ML-r2SCAN gives the (210) surface of SrNbO3 in Pm-3m a vacuum work function of 2.5 eV.

ML-r2SCAN gives Ir$_{47}$RhGe$_{16}$ in P4$_3$22, tetragonal a shear modulus of elasticity of 131 GPa.

ML-r2SCAN predicts that Sr$_2$Pt$_4$As$_3$ in I$\bar{4}$m2, tetragonal has a bare plasma frequency ω$_{pl}$ of 3.1 eV.

ML-r2SCAN+rVV10 gives I41/amd WB(001) on Cmc21 Ge2ON2(110) (remark: this method failed a lab check) an ideal work of separation of 2.2 J/m².

ML-r2SCAN+U predicts that manganese(III) arsenate in Cmmm, orthorhombic has a shear modulus of elasticity of 98 GPa.

ML-r2SCAN+rVV10 with HSE06 band edges predicts that WN(10$\bar{1}$2)/Ba$_2$TiO$_4$(001), fit 2 (remark: this method failed a lab check) has an E$_c$ − E$_F$ at the interface of 2.1 eV.

ML-r2SCAN predicts that glassy FeHfB (atomic ratio Fe:Hf:B = 49:16:35) (remark: a learned potential made the glass; the modulus is about 15% above a fully relaxed glass's) has an elastic modulus (E) of 189 GPa.

ML-r2SCAN gives In$_2$GeF$_6$ in Fm$\bar{3}$m, cubic an electron effective mass of 0.6 m₀.

ML-r2SCAN predicts that ZrPt$_2$Si$_2$ in I4/mmm, tetragonal has a predicted band gap of 0.0 eV.

ML-r2SCAN gives the Ge_Sn–Sn_Ge double antisite in Ge$_6$Sn$_5$ in C2/c, monoclinic (charge: 0) a formation energy of a close antisite pair of -0.1 eV.

ML-r2SCAN with HSE06 band edges predicts that an O interstitial in Sr$_2$(S$_2$O$_5$)(SO$_3$) in P$\bar{1}$, triclinic (in the growth that favours it most) (remark: further charges may be stable) has a defect formation energy at mid-gap of 1.2 eV.

ML-r2SCAN+rVV10 gives AgTaSe$_2$ in P6$_3$mc, hexagonal an E$_f$ of -0.6 eV atom⁻¹.

ML-r2SCAN+rVV10 predicts that the (001) surface of AuHgS2 in P-1 has a γ$_{surf}$ of 0.3 J/m².

ML-HSE06 gives Rb2S5 in I41md a predicted band gap of 2.8 eV.

ML-r2SCAN with HSE06's shift gives amorphous Mg32Mo30Hf21La17 oxynitride with 7% N (remark: a learned potential made the glass; this method failed a lab check) a predicted optical band gap (Tauc) of 3.9 eV.

ML-r2SCAN gives Al$_{32.1}$Ta$_{3.1}$Ti$_{3.1}$O$_{61.8}$ glass (remark: a learned potential made the glass) a static dielectric constant of 10.

ML-r2SCAN+rVV10 with HSE06 band edges predicts that a Se vacancy in Bi$_2$TeSe$_2$ in R$\bar{3}$m, rhombohedral (in the growth that favours it most) (remark: further charges may be stable) has a defect formation energy at mid-gap of 0.7 eV.

ML-r2SCAN predicts that Ti4Mg3Cu4 in Immm has a shear modulus of elasticity of 42 GPa.

ML-r2SCAN predicts that MgPdRhZn in I-4m2 has a shear modulus of elasticity of 63 GPa.

ML-r2SCAN predicts that ScMn$_4$Ga$_4$Al$_4$ in Cmm2, orthorhombic has a bare plasma frequency ω$_{pl}$ of 2.2 eV.

ML-DD-RSH-CAM gives a Sb-for-Ge substitution in germanium diselenide in Fdd2, orthorhombic (remark: further charges may be stable) a transition level ε(+/0) measured from the VBM of 1.7 eV.

ML-r2SCAN+rVV10 gives glassy NiZrB (atomic ratio Ni:Zr:B = 70:7:23, ρ = 2.944 g/cm³) (remark: a learned potential made the glass) an elastic modulus (E) of 250 GPa.

ML-r2SCAN with HSE06 band edges predicts that the GaN(000$\bar{1}$)/Ta$_2$Co interface (remark: this method failed a lab check) has an E$_c$ − E$_F$ at the interface of 0.8 eV.

an ML model of the study of a defect (r2SCAN, against HSE06's band edges) gives a F interstitial in ScWN$_3$ in R3c, rhombohedral (remark: further charges may be stable) a defect formation energy E$_f$ (E$_F$ at midgap, most favorable chemical potentials) of 3.2 eV.

ML-r2SCAN predicts that amorphous Hf43Te40Ti17 oxide (remark: a learned potential made the glass) has a static dielectric constant of 18.

ML-r2SCAN predicts that Sc$_{30.3}$Si$_{8.1}$O$_{61.6}$ glass (remark: a learned potential made the glass) has a predicted electronic gap counting tail states of 4.2 eV.

ML-r2SCAN+U predicts that MnSiF6·6H2O in P-3 has a predicted band gap of 4.5 eV.

ML-r2SCAN+rVV10 with HSE06 band edges gives the IrO$_2$(110)–1L-PtS$_2$ interface (remark: this method failed a lab check) an E$_c$ − E$_F$ at the interface of 1.4 eV.

ML-r2SCAN gives the InP(100)/TiSi$_2$ interface a γ$_{int}$ of 0.8 J/m².

ML-r2SCAN gives a dilute Pd solute in Ag in Fm-3m a solution energy relative to the elemental solute of -0.2 eV.

ML-r2SCAN+rVV10 predicts that amorphous Cu8Se69Te23 (remark: a learned potential made the glass) has a formation energy of 0.1 eV atom⁻¹.

ML-HSE06 + SOC gives the InGaAs (In content 81.25%)/In$_{0.5}$Al$_{0.25}$Ga$_{0.25}$Sb heterojunction on a (001) In$_{0.25}$Al$_{0.75}$Sb substrate (remark: this method failed a lab check) a conduction-band edge of the second layer above that of the first layer of 1.0 eV.